ML estimates for materials that may not exist (not first-principles results)

Calculations on orthorhombic YMg$_{2}$Sc$_{3}$N$_{2}$ (space group Pmna) with ML-DFT-r2SCAN yield a direction-averaged coefficient of linear thermal expansion (CLTE) at 300 K of 10 10⁻⁶/K. With ML-r2SCAN, quasi-harmonic to first order, we obtain for TlAl(BO3)2 (space group R-3) a direction-averaged linear expansion coefficient α$_{L}$(300 K) computed with the r2SCAN functional of 6 10⁻⁶/K.